# Values estimated by a neural network (not simulated directly)

When a bilayer of ZrTiTe₄ is calculated with ML-r2SCAN+rVV10 (remark: this method failed a lab check), the energy per unit area required to separate the layers is 0.343 J m⁻².
When a neutral Ti monovacancy in CaSr₃Ti₄O₁₂ (space group I4mm) (titanium-rich environment) is calculated with ML-DFT (r2SCAN), the E_form is 14.20 eV.
We ran ML-r2SCAN+rVV10 on a learned potential's paths on S migration by the vacancy mechanism in Ca2SnS4 (space group Pnma) (charge: -2, path: the easiest) and found that its diffusion energy barrier is 0.76 eV.
We ran ML-r2SCAN with HSE06 band edges on an As monovacancy in MgAs₂ (space group P2₁/c) (optimal growth conditions for forming the defect) (remark: further charges may be stable) and found that its defect formation energy at mid-gap is 2.02 eV.
We ran ML-r2SCAN+rVV10 on BiAuHfTe4 (space group Cm) (remark: without LO-TO splitting) and found that its highest Γ-point phonon frequency is 173 cm-1.
When Cs5SiO4(OH) (space group P-1) is calculated with ML-DFT (r2SCAN), the optical dielectric constant is 2.88.
When In₀.₇₅Ga₀.₂₅As/Hg₀.₅Zn₀.₅Se₀.₃₁₂₅Te₀.₆₈₇₅ on GaAs₀.₂₅Sb₀.₇₅(001) is calculated with ML-HSE06 + SOC (remark: this method failed a lab check), the band offset VBM(first layer) − VBM(second layer) is -0.17 eV.
We ran ML-DFT (r2SCAN) on amorphous HfO₂ covered by crystalline Al₃Cr (remark: a learned potential made the glass; this method failed a lab check) and found that its effective gate work function φm,eff is 3.52 eV.
When Na3Sm(BO3)2 (space group Pnma) is calculated with ML-DFT (r2SCAN), the electron effective mass is 0.55 mₑ.
We ran ML-r2SCAN+rVV10 on Ca₁₁Y₁₄MgTe₂₈S₅ (space group P2/m) and found that its mh* is 0.63 mₑ.
We ran ML-r2SCAN with HSE06's shift on (HfO₂)₀.₆₅(ZrO₂)₀.₁₉(SiO₂)₀.₁₆ glass (remark: a learned potential made the glass; this method failed a lab check) and found that its estimated Eg (Tauc) is 5.45 eV.
When Fd-3m MgSc2S4(100) on P63/mmc WSe2(0001), fit 2 is calculated with ML-r2SCAN+rVV10 with HSE06 band edges, the band offset VBM(film) − VBM(substrate) is -1.97 eV.
When (P₂O₅)₀.₄₀₆(SnO₂)₀.₄₃₈(In₂O₃)₀.₁₅₆ glass is calculated with ML-DFT (r2SCAN) (remark: a learned potential made the glass), the static relative permittivity εr is 8.5.
When C₁₂H₆O₄S₂ (space group P2₁/c) is calculated with ML-r2SCAN+rVV10, the bulk modulus K is 15.0 GPa.
We ran ML-r2SCAN with HSE06 band edges on Sn on Bi's site in Mg2BiO2(AsO4) (space group Cmc21) (remark: further charges may be stable) and found that its (+1/0) CTL above the VBM is 2.16 eV.
We ran ML-hybrid DFT (HSE06) on C20H20N10NiO2S4 (space group P-1) and found that its estimated energy band gap is 2.75 eV.
We ran ML-r2SCAN+rVV10 on BaGa₂Br₆ (space group R3) and found that its electron effective mass is 1.12 mₑ.
When bilayer CrAsS3 is calculated with ML-r2SCAN+rVV10 (remark: this method failed a lab check), the energy per unit area required to separate the layers is 0.292 J m⁻².
When Ba₅Pd₃ (space group C2/m) is calculated with ML-DFT (r2SCAN), the bulk modulus K is 20.2 GPa.
We ran ML-DFT (r2SCAN) on Nb₂Ni₉Cu(110) surface (space group P4/mmm) and found that its vacuum work function is 4.46 eV.
We ran ML-DFT (r2SCAN) on the dilute limit of Cr doping in Sn (space group I4₁/amd) and found that its enthalpy of solution from the pure element is 0.97 eV.
When LiFeF₃ (space group P2₁/m) is calculated with ML-r2SCAN+U, the ΔEf is -2.76 eV per atom.
When SrTiTa₂N₄(101) surface (space group Pmma) is calculated with ML-DFT (r2SCAN), the specific surface energy is 1.63 J m⁻².
We ran ML-r2SCAN+rVV10 on Au(001) on MgAl2O4(001) (spinel structure) (remark: this method failed a lab check) and found that its reversible work per unit area to separate the interface into two free surfaces is 0.72 J m⁻².
When In2AlMoO6 (space group R3) is calculated with ML-DFT (r2SCAN), the r2SCAN-BTE orientationally averaged lattice thermal conductivity at room temperature in the isotopically pure limit is 11.9 W/(m·K).
When AgVO₄·H₂O (space group P1̄) is calculated with ML-r2SCAN and HSE06, the static εr is 10.2.
We ran ML-r2SCAN+rVV10 with HSE06 band edges on 1L-α-In₂Se₃ (tetrahedral In down)/NbS₂ (remark: this method failed a lab check) and found that its electron Schottky barrier is 1.38 eV.
We ran ML-r2SCAN with HSE06 band edges on Ni₃Sn₄ in contact with H-terminated diamond(110) (remark: this method failed a lab check) and found that its electron Schottky barrier is 4.91 eV.
When amorphous 81.7SiO₂·12.4Ta₂O₅·5.9Sc₂O₃ is calculated with ML-hybrid DFT (HSE06) (remark: a learned potential made the glass), the estimated E_gap (incl. tail states) is 5.24 eV.
When amorphous Si40Cu37La23 oxide is calculated with ML-hybrid DFT (HSE06) (remark: a learned potential made the glass), the estimated E_gap (incl. tail states) is 4.73 eV.
When Zr(SeO₃)₂ (space group P2₁/c) (at a temperature of 300 K) is calculated with ML-DFT (r2SCAN), the isotopically pure lattice thermal conductivity is 1.08 W/(m·K).
We ran ML-r2SCAN with HSE06's shift on (Al₂O₃)₀.₃₂₅(Y₂O₃)₀.₃₀₁(HfO₂)₀.₃₇₄ glass (remark: a learned potential made the glass; this method failed a lab check) and found that its estimated Eg (Tauc) is 5.73 eV.